Machine-learning estimates, not calculations

formula, functional, remark, work of separation [J/m²]
tetragonal BiOCl(001)/α-SrUO4(01-12) junction, estimated r2SCAN+rVV10, -, 0.29
hcp Os(10-10)/orthorhombic ZrGe2(021) junction, estimated r2SCAN+rVV10, -, 3.96
emplectite BiCuS2(100)/4H-CdBr2(0001) junction, estimated r2SCAN+rVV10, -, 0.26
orthorhombic TiSi(001)/rhombohedral BiI3(0001) junction, estimated r2SCAN+rVV10, this method failed a lab check: work of separation, 0.72
tetragonal Hf5Te4(110)/orthorhombic HfSi2(010) junction, estimated r2SCAN+rVV10, -, 2.25
orthorhombic Ag3Sn(100)/hcp Tl(10-10) junction, estimated r2SCAN+rVV10, -, 1.12
L21 Co2FeAl(110)/tetragonal CuGaSe2(110) junction, estimated r2SCAN+rVV10, this method failed a lab check: work of separation, 1.79
orthorhombic Rh2S3(010)/ferroelectric orthorhombic HfO2(110) junction, estimated r2SCAN+rVV10, -, 1.23
rhombohedral Bi4Se3(0001)/orthorhombic Zr3AlN(001) junction, estimated r2SCAN+rVV10, -, 2.4
orthorhombic Pd2B(101)/tetragonal PbTiO3(100) junction, estimated r2SCAN+rVV10, this method failed a lab check: work of separation, 1.04
Fd-3m HfW2(100) on R-3m Sb(0001), estimated r2SCAN+rVV10, -, 2.87
fcc Rh(100)/tetragonal Zr2Si(001) junction, estimated r2SCAN+rVV10, -, 5.39
cubic SrTl(100)/orthorhombic In4Se3(100) junction, estimated r2SCAN+rVV10, this method failed a lab check: work of separation, 1.89
cubic LaSb(100)/cubic SrTiO3(110) junction, estimated r2SCAN+rVV10, this method failed a lab check: work of separation, 1.04
orthorhombic ThS2(011)/rhombohedral GaF3(10-14) junction, estimated r2SCAN+rVV10, -, 1.61
Al(001) on Ca-ended CaTiO3(010) (orthorhombic perovskite structure), estimated r2SCAN+rVV10, this method failed a lab check: a work of adhesion's change between two substrates, 1.07
Al(001) on CoSi2(110) (fluorite structure), estimated r2SCAN+rVV10, "this method has passed no lab check, and failed one on pairs that react", 2.72
cubic CaS(100)/orthorhombic LaAsTe(101) junction, estimated r2SCAN+rVV10, -, 0.49
orthorhombic Cu2SnTe3(121)/hexagonal Pd2Si(11-21) junction, estimated r2SCAN+rVV10, -, 1.39
cubic YbHg(110)/hexagonal ScB2(10-11) junction, estimated r2SCAN+rVV10, -, 2.21
oP10-CrB4(101)/cubic LaN(100) junction, estimated r2SCAN+rVV10, this method failed a lab check: work of separation, 1.87
P42/mnm RuIn3(001) on Fm-3m PbSe(100), estimated r2SCAN+rVV10, -, 0.67
monoclinic BiVO4(010)/rock-salt LiF(100) junction, estimated r2SCAN+rVV10, -, 0.33
cubic ZrIr3(111)/fcc Ag(100) junction, estimated r2SCAN+rVV10, -, 2.93
TiO2(101) [I4_1/amd]/cubic Sc4C3(110) junction, estimated r2SCAN+rVV10, -, 2.48
bcc Li(110)/hexagonal Pt2Ge(10-10) junction, estimated r2SCAN+rVV10, -, 2.61
hexagonal Hf5Al3N(0001)/rhombohedral TlBiS2(0001) junction, estimated r2SCAN+rVV10, this method failed a lab check: work of separation, 1.97
Fm-3m Cu(111) on I41/amd YSi2(101), estimated r2SCAN+rVV10, -, 2.4
R-3m CuRhO2(01-12) on I-42m Cu2CdSnTe4(001), estimated r2SCAN+rVV10, -, 0.87
Rh(001) deposited on Ti-terminated 211 MAX-structured Ti2AlN(0001), estimated r2SCAN+rVV10, "this method has passed no lab check, and failed one on pairs that react", 6.83
Pm-3m HoHg(110) on P63/mmc Ti(0001), estimated r2SCAN+rVV10, -, 2.96
Fm-3m NaCl(100) on Pnma CaSnO3(001), estimated r2SCAN+rVV10, -, 0.53